Estimated by a model fitted to DFT

When the SrSb2O6(11-20)/hexagonal GaN(10-10) interface is calculated with ML-estimated r²SCAN+rVV10, the work of separation W_sep is 2.2 J/m2.
When P63/mmc Co(0001) on Fd-3m NdMg2(111) is calculated with ML-estimated r²SCAN+rVV10, the work of separation W_sep is 3 J/m2.
When the Fe(100)/Fe3Al(110) interface is calculated with ML-estimated r²SCAN+rVV10, the work of separation W_sep is 4.6 J/m2.
We ran ML-estimated r²SCAN+rVV10 on the YZn(100)/Sb2TeSe2(0001) interface (remark: this method failed a lab check: work of separation) and found that its work of separation W_sep is 2.5 J/m2.